{"formula": "calcium gallate (CaGa2O4)", "sg": "P212121", "xc": "ML-HSE06", "static dielectric constant": 11.1}
{"formula": "Li4RuRh2F13", "sg": "P312", "xc": "ML-r²SCAN and HSE06", "electronic part of the relative permittivity (εel)": 2.65}